We used a machine-learned model to estimate what the named method would give for every value below; these are not calculations or measurements. Some random noise has been added.

For reference, the estimated HSE06 hybrid DFT binding energy (positive if they attract) (between neutral defects) for a Br-for-F substitution adjacent to O in an interstitial position in fluorite CaF2 is 1.25 eV.
The estimated r2SCAN meta-GGA value of the best-site segregation energy (interface minus semiconductor interior) for Li at an interstitial site at the buried interface of RhGe-covered Si(001) (remark: an idealized interface) is -0.8 eV.
Turning to a pair made of Na in an interstitial position and Ru in an interstitial position in α-germanium, the estimated HSE06 hybrid DFT binding energy of the complex (energy cost of separating the pair) for neutral defects amounts to 1.2 eV.
For a single Ru interstitial at the junction of FeGe (FeSi type) and Ge(001) (remark: an idealized interface), the segregation energy (energy change on moving the dopant from inside the semiconductor to its most stable interface site) expected from estimated r2SCAN meta-GGA is -3.5 eV.
Modelling a Ta–Mn defect pair (Ta_i–Mn_i) in diamond-cubic germanium (Fd-3m, #227) with estimated HSE06 hybrid DFT, one finds that the binding energy of the complex (positive if bound) for neutral pair from neutral constituents is 2.3 eV.
We consider a vacancy whose nearest neighbours include one Se in Ge after capturing an extra Pt atom between lattice sites, for which the estimated HSE06 hybrid DFT trapping energy (energy released when the neutral cluster binds one more neutral interstitial) is 3.0 eV.
For Y on Ge(001) with Te on a host lattice site at the interface (remark: an idealized interface), the estimated r2SCAN meta-GGA interfacial segregation energy (energy at the preferred interface site, taking the semiconductor interior as zero) is -3.37 eV.
We consider the WGe$_2$/Si(110) interface with a single Cl interstitial (remark: an idealized interface), for which the estimated r2SCAN meta-GGA segregation energy (best interface site versus semiconductor bulk, negative values favour pile-up) is -3.7 eV.
Property: pairing energy for neutral pair from neutral constituents (positive if bound); system: the F interstitial adjacent to the S interstitial (F(i)–S(i)) in zinc-blende GaAs; estimated HSE06 hybrid DFT value: about 1.1 eV.
For a defect pair of a Se dopant on an O site and an Al interstitial defect (Se_{O}–Al_{i}) in beta-Ga2O3 (No. 12), we find the estimated HSE06 hybrid DFT Eb (neutral defects, isolated defects minus complex) to be -1.2 eV.
Going by estimated r2SCAN meta-GGA, the energy of segregation (dopant at the optimal interface site minus dopant in the semiconductor) for a single As atom replacing Ge at the plane of contact between HfSi$_2$ (C49) and Ge(110) (remark: an idealized interface) should be -1.1 eV.
For the segregation energy (final minus initial energy as the dopant leaves the semiconductor interior for the best interface site) for Pt at an interstitial site placed at the NbGe$_2$-on-Si(111) interface (remark: an idealized interface), the estimated r2SCAN meta-GGA value is -2.9 eV.
